Surrogate-model predictions

| formula | symmetry | system | functional | remark | result |
|---|---|---|---|---|---|
| zinc-blende InP | - | single Ga atom replacing In paired with the W_In substitutional defect at nearest-neighbour distance | estimated HSE06 | shallow levels aren't counted | ε(+3/+2) referenced to the valence band edge 0.39 eV |
| β-Ga2O3 | - | Mo_Ga-Y_Ga complex | ML-estimated HSE06 | - | binding energy for Mo_Ga(+1) + Y_Ga(0) → Mo_Ga–Y_Ga(+1) 0.06 eV |
| litharge-type SnO | - | Be on Sn's site next to Ti on Sn's site | ML-estimated HSE06 | - | Fermi-level-dependent binding energy at the valence band's top 0.06 eV |
| SiC | P63mc | La migration by the vacancy mechanism, 4H, on Si's site, paired with a vacancy of Si, charge +1 | ML-estimated HSE06 | - | migration energy 6.4 eV |
| monoclinic ZrO2 | P21/c | nearest-neighbor pair of a Mn interstitial and Si on the O site | surrogate HSE06 | - | binding energy (attraction positive) for Si_O(0) + Mn_i(+1) → Si_O–Mn_i(+1) 1.6 eV |
| rock-salt MgO | - | Cl on O's site next to Sb on Mg's site | ML-estimated HSE06 | shallow levels aren't counted | location of ε(0/-1) above the valence band edge 6.4 eV |
| diamond-cubic Ge | Fd-3m | Zn atom occupying a Ge site beside an In_Ge substitution | estimated HSE06 | - | charge-neutral pair binding energy 0.06 eV |
| fluorite CaF2 | - | single Sn atom replacing Ca next to Ba occupying one Ca site | surrogate HSE06 | - | binding energy (positive if they attract) (Ba_Ca(0) + Sn_Ca(-1) → Ba_Ca–Sn_Ca(-1)) 0.19 eV |
| tetragonal rutile SnO2 | - | N on the O sublattice paired with an interstitial Cu atom at nearest-neighbour distance | estimated HSE06 | - | neutral complex dissociation energy 1.49 eV |
| InGaZnO4 | P2/m | Ga on Zn's site next to In on O's site, an ordered alloy | surrogate HSE06 | - | binding energy (positive if they attract) (between neutral defects) 1.83 eV |
| β-Si3N4 | - | complex of a Cd atom occupying a Si site and a Be interstitial | ML-HSE06 | - | binding energy, neutral complex from neutral partners 7.65 eV |
| wurtzite GaN | - | Y occupying one Ga site as a nearest neighbour of Be occupying one Ga site | estimated HSE06 | - | pair binding energy for a Fermi level at the conduction band's bottom 0.2 eV |
| zinc-blende BAs | - | substitutional La on the B sublattice diffusing with a B vacancy in the -3 charge state | ML-r2SCAN | - | migration barrier 3.91 eV |
| alpha-quartz SiO2 | P3221 | C in place of one O atom next to a Si vacancy | surrogate HSE06 | shallow levels aren't counted | (0/-1) level measured from the valence band maximum 4.58 eV |
| bixbyite Y2O3 | - | Mn_Y substitutional defect with substitutional Si on the O site as its nearest neighbour | ML-HSE06 | - | binding energy (positive if they attract) (between neutral defects) 2.82 eV |
| zinc-blende GaAs | - | O_As-Se_As complex | ML-estimated HSE06 | shallow levels aren't counted | ε(+2/0) above the valence band maximum 0.54 eV |
| HfO2 | Pca21 | migration of interstitial W, polar orthorhombic, charge +4 | ML-HSE06 | - | migration enthalpy 2.96 eV |
| hafnon, HfSiO4 | - | complex of substitutional P on the Si sublattice and W substituting for Si | ML-HSE06 | shallow levels aren't counted | transition level above valence band (+2/+1) 3.84 eV |
| fluorite CeO2 | - | V_O defect adjacent to the Mo-on-Ce substitution | ML-estimated HSE06 | shallow levels aren't counted | energy of the +2/+1 transition above the valence band top 2.75 eV |
| zinc-blende SiGe | - | interstitial F and one Sb atom in place of a host Si atom on neighbouring sites, an ordered alloy | ML-predicted HSE06 | - | binding energy at E_F = the conduction band's bottom 0.41 eV |
| sinoite (Si2N2O) | - | carbon substituting for nitrogen paired with indium substituting for silicon | ML-predicted HSE06 | shallow levels aren't counted | transition level above valence band (+1/0) 0.48 eV |
| BN | F-43m | diffusing Co interstitials, q = +3, zinc-blende | estimated r2SCAN | - | activation energy for migration 3.34 eV |
| wurtzite AlN | - | interstitially diffusing B in charge state +1 | estimated r2SCAN | - | hopping barrier for long-range diffusion 1.19 eV |
| bixbyite In2O3 | Ia-3 | W-on-In substitution as a nearest neighbour of one C atom in place of a host In atom | estimated HSE06 | - | binding energy for C_In(+1) + W_In(+3) + e⁻ → C_In–W_In(+3) 0.56 eV |
| HfZrO4 | Pc | complex of a Mg_Hf substitution and an extra, interstitial cobalt atom, an ordered alloy | ML-predicted HSE06 | shallow levels aren't counted | position of the +3/+2 level above the VBM 0.58 eV |
| silicon | - | nearest-neighbour pair of the Cu_i defect and one Na atom in an interstitial position | surrogate HSE06 | - | binding energy (positive if they attract) (Cu_i(0) + Na_i(+1) + e⁻ → Cu_i–Na_i(0)) 0.37 eV |
| rhombohedral LaAlO3 | R-3c | P_Al-Zr_La pair | estimated HSE06 | shallow levels aren't counted | +1/0 level, VBM-referenced 4.81 eV |
| bulk 2H-WSe2 | - | Li_i-Li_i pair | estimated HSE06 | - | binding energy evaluated at the conduction band's bottom -0.34 eV |
| α-Al2O3 | - | interstitial Co atom and the Li-on-Al substitution on neighbouring sites | surrogate HSE06 | - | neutral-state association energy 9.96 eV |
| antiferrodistortive SrTiO3 | - | Fe_Ti-V_Ti pair | ML-HSE06 | - | equilibrium binding energy at the conduction band's bottom -0.49 eV |
| anatase TiO2 | I41/amd | W on the Ti site next to a Li atom at an interstitial site | ML-estimated HSE06 | shallow levels aren't counted | +2/+1 thermodynamic level (from VBM) 3.45 eV |
| wurtzite ZnO | - | complex of the C_O substitutional defect and the As-on-O substitution at nearest-neighbour separation | ML-estimated HSE06 | - | charge-conserving binding energy for As_O(+1) + C_O(+3) → As_O–C_O(+4) 1.97 eV |